Machine-learning estimates, not calculations

We ran ML-estimated r²SCAN+rVV10 on I-4 Cu2ZnSnS4(100) on I41/amd In2S3(001) and found that its work of separation is 0.31 J/m². When orthorhombic HfSi(001) on a β-DyH₂(110) substrate is calculated with ML-estimated r²SCAN+rVV10, the work of separation is 1.77 J/m². We ran ML-estimated r²SCAN+rVV10 on Pnma ZrGe(001) on P63/mmc Ti2AlN(0001) and found that its work of separation is 3.78 J/m². We ran ML-estimated r²SCAN+rVV10 on Fm-3m Co2FeSi(111) on Im-3m Fe(100) and found that its work of separation is 5.57 J/m². When hexagonal Ti(101̄1) on an orthorhombic BiInO₃(100) substrate is calculated with ML-estimated r²SCAN+rVV10 (remark: this method failed a lab check: work of separation), the work of separation is 5.05 J/m². When tetragonal Ti₃Ge(110) on a yellow TlI(010) substrate is calculated with ML-estimated r²SCAN+rVV10 (remark: this method failed a lab check: work of separation), the work of separation is 0.91 J/m². When cubic Nb₃Ge(111) on an orthorhombic Pt₃Ge₂(001) substrate is calculated with ML-estimated r²SCAN+rVV10, the work of separation is 3.51 J/m². We ran ML-estimated r²SCAN+rVV10 on hexagonal VP(101̄0) on a tetragonal YPO₄(110) substrate (remark: this method failed a lab check: work of separation) and found that its work of separation is 0.35 J/m². When orthorhombic Cu₂SnTe₃(010) on a tetragonal Th₂N₂Te(103) substrate is calculated with ML-estimated r²SCAN+rVV10 (remark: this method failed a lab check: work of separation), the work of separation is 0.72 J/m². We ran ML-estimated r²SCAN+rVV10 on hexagonal Mg(0001) on a cubic Nb₃Ge(100) substrate and found that its work of separation is 2.11 J/m². When cubic NiAl(110) on a tetragonal KInTe₂(110) substrate is calculated with ML-estimated r²SCAN+rVV10 (remark: this method failed a lab check: work of separation), the work of separation is 0.94 J/m². When hexagonal BN(0001) on a rhombohedral La₂GeI₂(0001) substrate is calculated with ML-estimated r²SCAN+rVV10, the work of separation is 0.23 J/m². When tetragonal YSi₂(103) on a tetragonal CoPt(101) substrate is calculated with ML-estimated r²SCAN+rVV10, the work of separation is 3.27 J/m². We ran ML-estimated r²SCAN+rVV10 on hexagonal TaSi₂(101̄1) on an orthorhombic Ca₂Ge(001) substrate (remark: this method failed a lab check: work of separation) and found that its work of separation is 1.9 J/m². We ran ML-estimated r²SCAN+rVV10 on hexagonal MoC(101̄0) on a Cu3Au-type HfIr₃(100) substrate and found that its work of separation is 6.81 J/m². When cubic ScB₁₂(111) on a hexagonal WN(0001) substrate is calculated with ML-estimated r²SCAN+rVV10, the work of separation is 7.06 J/m². We ran ML-estimated r²SCAN+rVV10 on orthorhombic BeSiN₂(010) on an orthorhombic GeS(100) substrate and found that its work of separation is 0.69 J/m². When monoclinic Cu₆Sn₅(100) on a tetragonal TiAl(101) substrate is calculated with ML-estimated r²SCAN+rVV10, the work of separation is 2.47 J/m². We ran ML-estimated r²SCAN+rVV10 on Fm-3m Al(100) on P63/mmc Sr(0001) and found that its work of separation is 1.57 J/m². When orthorhombic InI(001) on a rhombohedral RbTmS₂(101̄1) substrate is calculated with ML-estimated r²SCAN+rVV10, the work of separation is 0.49 J/m². We ran ML-estimated r²SCAN+rVV10 on Ru(0001) on orthorhombic perovskite-type LaGaO₃(100) (remark: this method failed a lab check: a work of adhesion's change between two substrates) and found that its work of separation is 1.7 J/m². When Fm-3m Ni(100) on Pnma ZrGe(110) is calculated with ML-estimated r²SCAN+rVV10, the work of separation is 3.37 J/m². When C11b TaNi₂(112) on a tetragonal TiAlN₂(001) [rock salt (100)] substrate is calculated with ML-estimated r²SCAN+rVV10, the work of separation is 3.84 J/m². When I4/mcm Fe2B(211) on F-43m ZnS(110) is calculated with ML-estimated r²SCAN+rVV10 (remark: this method failed a lab check: work of separation), the work of separation is 1.3 J/m². We ran ML-estimated r²SCAN+rVV10 on cubic Co₂MnGa(100) on an orthorhombic Sb₂S₃(101) substrate (remark: this method failed a lab check: work of separation) and found that its work of separation is 2.38 J/m². When cubic SrPd₂(100) on an orthorhombic SrHfO₃(010) substrate is calculated with ML-estimated r²SCAN+rVV10 (remark: this method failed a lab check: work of separation), the work of separation is 1.48 J/m². We ran ML-estimated r²SCAN+rVV10 on tetragonal TiGa₃(112) on a rhombohedral perovskite LaCuO₃(112̄0) substrate and found that its work of separation is 3.45 J/m². When orthorhombic Ta₅B₆(010) on a tetragonal Ti₂N(110) substrate is calculated with ML-estimated r²SCAN+rVV10, the work of separation is 5.01 J/m². When cubic CoSi(111) on an orthorhombic CoGe₂(110) substrate is calculated with ML-estimated r²SCAN+rVV10, the work of separation is 3.64 J/m². When L12 Ni₃Si(110) on a rhombohedral CuRhO₂(112̄0) substrate is calculated with ML-estimated r²SCAN+rVV10 (remark: this method failed a lab check: work of separation), the work of separation is 3.03 J/m². We ran ML-estimated r²SCAN+rVV10 on orthorhombic CaZrO₃(001) on a rhombohedral CaCN₂(112̄0) substrate and found that its work of separation is 1.35 J/m². We ran ML-estimated r²SCAN+rVV10 on antifluorite Ir₂P(111) on a rhombohedral B₆P(0001) substrate (remark: this method failed a lab check: work of separation) and found that its work of separation is 3.73 J/m².